Learned estimates of DFT results for known or invented materials (not simulated directly):

ML-r2SCAN with HSE06's shift predicts that glassy tin gallium tungsten oxide (Ga/(Sn+Ga+W) = 0.28, W/(Sn+Ga+W) = 0.16) (remark: a learned potential made the glass; this method failed a lab check) has a predicted Tauc optical gap of 3.3 eV.
ML-HSE06 predicts that the (10-1) Bi₄V₂W₂O₁₇ surface (P1) (from the bulk band edges) has an ionization energy of 7.7 eV.
ML-r²SCAN predicts that paired Ni-on-Ca and Ca-on-Ni antisites in CaNi₂Al₅ (Immm) (charge: 0) has a close anti-site pair energy of 4.0 eV.
ML-r²SCAN predicts that ErTi₂ZnAu (P1) has a bulk modulus of 103 GPa.
ML-r2SCAN+rVV10 predicts that K₃Cu₂Br₂Cl₅ (I4/mmm) has a predicted E_gap of 0.0 eV.
ML-r²SCAN predicts that CaMg₄₀Zn₇N₃₂ (Imm2) (remark: without LO-TO splitting) has a highest optical phonon frequency at Γ of 706 cm⁻¹.
ML-r2SCAN+rVV10 gives glassy B:H (49 at.% H, 1.706 g/cc) (remark: a learned potential made the glass) a formation energy relative to the pure elements of 0.0 eV per atom.
ML-r²SCAN predicts that the (0001) Y₇Cu₁₃ surface (P-6m2) has a vacuum work function of 3.2 eV.